Learned estimates of DFT results for known or invented materials:

ML-r2SCAN+rVV10 and r2SCAN run on CdAl4As4S (P-1) finished: electron effective mass including polaronic renormalisation = 0.344 m_e